## Pb(111)/PbI2 monolayer
ML-r²SCAN+rVV10 with HSE06 band edges results
remark: this method failed a lab check
n-type barrier height: -0.30 eV

## Rb2AgF3 (space group C2/c)
ML-DFT-r2SCAN results
incompressibility: 30.3 GPa

## MgTaO3 (space group R-3)
ML-DFT-r2SCAN results
shear modulus of elasticity: 81 GPa

## I41/amd Mo2N(001) on Pnma Ca2GeO4(100)
ML-r²SCAN+rVV10 results
remark: this method failed a lab check
work of interfacial separation: 1.07 J/m^2

## monolayer PtS2 on Cu(110)
ML-r²SCAN+rVV10 with HSE06 band edges results
remark: this method failed a lab check
n-type barrier height: 0.99 eV

## bilayer As4Te3Se3
ML-r²SCAN+rVV10 results
remark: this method failed a lab check
interlayer separation energy: 0.332 J/m^2

## Ba6SrZr(BO3)6 (space group R-3), Sb on B's site, in the growth that favours it most
ML-r²SCAN with HSE06 band edges results
remark: further charges may be stable
formation energy with the Fermi level at midgap: 1.75 eV

## Al0.7N0.3O1.8/GaN gate stack
ML-r²SCAN with hybrid band edges results
remark: a learned potential made the glass; this method failed a lab check
conduction band offset (barrier for electrons): 2.62 eV

## CaPt5 (space group P6/mmm)
ML-r²SCAN+rVV10 results
incompressibility: 193 GPa

## Ba2SnS4 (space group P21/m)
ML-DFT-r2SCAN results
electron effective mass: 0.62 m_0

## Sc2TaC3 (space group P63mc)
ML-DFT-r2SCAN results
enthalpy of formation: -0.59 eV/atom

## K2ZrF6 (potassium hexafluorozirconate) (space group Fm-3m), (110) surface plane, from the bulk band edges
ML-DFT-r2SCAN results
IP: 9.52 eV

## Rb2Fe2O3 (space group Fmm2)
ML-DFT-r2SCAN results
electronic dielectric constant: 4.05

## PtFeO2 (space group P63/mmc), neutral O vacancy, O-rich
ML-DFT-r2SCAN results
formation energy E_f: 3.48 eV

## SrSnO3/SrZr0.25Ti0.75O3 on SrSn0.75Ti0.25O3(001)
an ML model of a dielectric-dependent hybrid + SOC results
remark: this method failed a lab check
CBM of SrZr0.25Ti0.75O3 relative to SrSnO3: 0.00 eV

## VNi3/Si(001) interface
ML-r²SCAN with HSE06 band edges results
remark: this method failed a lab check
n-type barrier height: 0.55 eV